# Properties predicted by machine learning for possibly hypothetical materials

crystal; space group; functional; remark; predicted band gap [eV]
rhombohedral Ag2Cd3P10; R3m, No. 160; ML-evGW0; -; 1.45
hexagonal AsPm; P63/mmc, No. 194; ML-HSE06 hybrid DFT; 4f levels left out; 0.00
MgBeSi2P4; Pc; ML-HSEsol; -; 2.09
monoclinic AsSbW; P21/c, No. 14; ML-HSE06 hybrid DFT; -; 0.00
hexagonal HfO; P-6m2, No. 187; ML-HSE06 hybrid DFT; -; 0.00
rhombohedral P2RhSr; R-3m, No. 166; ML-HSE06 hybrid DFT; -; 0.00
zircon-type O4TmV; -; ML-HSE06 hybrid DFT; 4f levels left out; 4.54
monoclinic AuPaSe3Sr; P21/m, No. 11; ML-HSE06 hybrid DFT; -; 0.21
monoclinic GeO6Po2; P21/c, No. 14; an ML model of an optimally tuned hybrid with spin-orbit coupling; -; 5.04
monoclinic O23Pb8Zn8; Pm, No. 6; ML-HSE06 hybrid DFT; -; 0.92
TiH2CoO3; P3m1; ML-HSE06 hybrid DFT; -; 3.07
ScIrF7; P21/c; ML-HSE06 hybrid DFT; -; 2.19
hexagonal AsK2SbZn2; P-6m2, No. 187; ML-HSE06 hybrid DFT; -; 0.69
Nd2Be2SiO7; P-421m; ML-HSE06 hybrid DFT; 4f levels left out; 6.65
Cs3SnF7; P4/mbm; ML-HSE06 hybrid DFT; -; 6.34
monoclinic NbO5Pa; Cc, No. 9; ML-HSE06 hybrid DFT; -; 4.37
tetragonal CuK2P2Sc; P-4m2, No. 115; ML-HSE06 hybrid DFT; -; 2.01
Sc6SiTe2S2I; C2/m; ML-HSE06 hybrid DFT; -; 0.00
Sr2YInSe5; R32; ML-HSE06 hybrid DFT; -; 2.00
orthorhombic CdPrRbTe3; Cmcm, No. 63; ML-DD-RSH-CAM with spin-orbit coupling; 4f levels left out; 2.28
triclinic Al25Co5S39Te; P1, No. 1; ML-HSE06 hybrid DFT; -; 1.66
monoclinic CaH4N2; P21/c, No. 14; ML-DD-RSH-CAM with spin-orbit coupling; -; 6.15
monoclinic Ag2As4Cu2Na7Sb; C2/m, No. 12; ML-HSE06 hybrid DFT; -; 0.84
C10H18N4O2; P21212; ML-HSE06 hybrid DFT; -; 5.77
triclinic As2Cs2PdSe19; P-1, No. 2; ML-HSEsol; -; 1.64
monoclinic C16H24Br4N2Pd; C2, No. 5; ML-HSE06 hybrid DFT; -; 3.09
monoclinic Bi4CaO8Pb; C2, No. 5; ML-DD-r²SCANH with spin-orbit coupling; -; 2.75
orthorhombic BrCdFO; Pnma, No. 62; ML-HSE06 hybrid DFT; -; 3.61
monoclinic TeH6C2S; P21, No. 4; ML-HSE06 hybrid DFT; -; 3.43
TaAlGePbO7; P63mc; ML-HSE06 hybrid DFT; -; 4.39
tetragonal CaO3Sn; I4/mcm, No. 140; ML-HSE06 hybrid DFT; -; 3.98
trigonal CaLi2Se2; P-3m1, No. 164; ML-HSE06 hybrid DFT; -; 3.75